## monoclinic K2Li2P2S6 [C2/m, no. 12]
ML-r²SCAN + spin-orbit coupling results
valence-band spin splitting: 0.0 meV

## hcp Lu(10-10) grown on zircon-type HfSiO4(100)
ML-r²SCAN+rVV10 results
interface dipole: 0.0 eV

## orthorhombic K2GeP2 [Ibam, no. 72]
ML-r²SCAN+rVV10 results
vibrational contribution to the free energy at 1000 K: -404 meV atom⁻¹

## V5Mo4 [I4/mmm]
ML-DFT-r2SCAN results
Debye temperature (Θ_D): 358 K

## tetragonal RbBrF3 [I-42d, no. 122]
ML-r²SCAN+rVV10 shifted to the HSE06 gap results
birefringence Δn at 589 nm: 0.4

## monoclinic Sr2MgSi2O7 [C2/c, no. 15], H-for-O substitution, in the growth that favours it most
ML-r²SCAN with HSE06 band edges results
remark: further charges may be stable
ΔE_f(q = -1) with the Fermi energy at the VBM: 6.7 eV

## orthorhombic ScCoGa3 [Pnma, no. 62]
ML-DFT-r2SCAN results
spontaneous magnetization: 0.02 T

## CoAuF6 [P21/c]
ML-DFT-r2SCAN results
electron density-of-states effective mass: 7 m₀

## trigonal Ca3Sn2P4PdAu [P31m, no. 157]
ML-r²SCAN+rVV10 results
Fermi-level density of states: 0.20 per eV per atom

## Cr2AuC [P63/mmc]
ML-DFT-r2SCAN results
σ_abs/V for a small spherical nanoparticle in water at λ = 700–1350 nm: 4.4 μm²/μm³

## monoclinic Ti2NiP [P21/m, no. 11]
ML-DFT-r2SCAN results
interband imaginary permittivity ε″ at 5 eV: 9

## rhombohedral Rb2LiAl3F12 [R-3m, no. 166]
ML-r²SCAN shifted to the HSE06 gap + spin-orbit coupling results
birefringence Δn at 589 nm: 0.005

## triclinic Y4In2Ga4Se5S10 [P-1, no. 2]
ML-r²SCAN + spin-orbit coupling results
r2SCAN+SOC band gap: 1.8 eV

## tetragonal Y2Ti3ZnP4 [P-4m2, no. 115]
ML-DFT-r2SCAN results
elastic tensor component C12: 79 GPa

## GdAlPt12Pb2W2 [R3]
ML-DFT-r2SCAN results
g(E_F): 0.44 per eV per atom

## trigonal EuSnTeO6 [P312, no. 149]
ML-DFT-r2SCAN results
energy of the lowest non-ferromagnetic order relative to the ferromagnetic state: 1 meV per magnetic atom